Values estimated by a neural network (not simulated directly):

When InGeSiAs (I2₁2₁2₁, No. 24) is calculated with ML-DD-r2SCANH with spin-orbit coupling, the excess of the least direct gap over the band gap by DD-r2SCANH is 0.004 eV.
When Sc2SnS (R-3m) is calculated with ML-r²SCAN, the interband ε2 (0.5 eV) is 32.8.
We ran ML-r2SCAN+rVV10 on Ag2BaRuBr8 (P-1) and found that its distance to the next conduction band of its spin is 0.06 eV.
When TmMgZn17 (R3m) is calculated with ML-r²SCAN, the permittivity at 633 nm (ε1) is -11.4.